Surrogate-model predictions

We ran ML-estimated HSE06 hybrid DFT on the (Nb_Ge–P_Ge) defect complex in quartz-type GeO2 (remark: shallow levels aren't counted) and found that its transition level above valence band (+1/0) is 4.66 eV. We ran ML-estimated HSE06 hybrid DFT on the (Sc_Ga–Mn_i) defect complex in cubic GaAs (remark: shallow levels aren't counted) and found that its transition level above valence band (+2/+1) is 0.34 eV. When Ag on Ga's site next to interstitial F in β-Ga2O3 in C2/m is calculated with surrogate HSE06 hybrid DFT (remark: shallow levels aren't counted), the transition level above valence band (+1/0) is 0.62 eV. When the (C_O–Re_La) defect complex in A-La2O3 is calculated with ML-HSE06 hybrid DFT (remark: shallow levels aren't counted), the transition level above valence band (+2/+1) is 2.95 eV. We ran ML-predicted HSE06 hybrid DFT on Cl on C's site next to Ti on C's site in 3C-SiC in F-43m (remark: shallow levels aren't counted) and found that its transition level above valence band (+2/+1) is 1.67 eV. We ran ML-estimated HSE06 hybrid DFT on the (As_O–H_i) defect complex in baddeleyite (ZrO2) (remark: shallow levels aren't counted) and found that its transition level above valence band (+4/+2) is 1.9 eV. We ran ML-predicted HSE06 hybrid DFT on Ba replacing Hf paired with vanadium at an interstitial site in baddeleyite-type HfO2 (remark: shallow levels aren't counted) and found that its transition level above valence band (+1/0) is 3.05 eV. We ran surrogate HSE06 hybrid DFT on Hf on Al's site next to interstitial Li in wurtzite AlN in P63mc (remark: shallow levels aren't counted) and found that its transition level above valence band (0/-1) is 5.23 eV. When Ga on Si's site next to Sn on Si's site in α-quartz SiO2 in P3221 is calculated with surrogate HSE06 hybrid DFT (remark: shallow levels aren't counted), the transition level above valence band (+1/0) is 0.16 eV.